Within ML-r2SCAN with HSE06 band edges, Fe₂CuGe₂ on a diamond (111) substrate (remark: this method failed a lab check) is found to have a p-type Schottky barrier height of 1.16 eV.
tin on a cadmium selenide (0001) substrate was studied in ML-r2SCAN with HSE06 band edges (remark: this method failed a lab check), where its p-type Schottky barrier height equals 1.58 eV.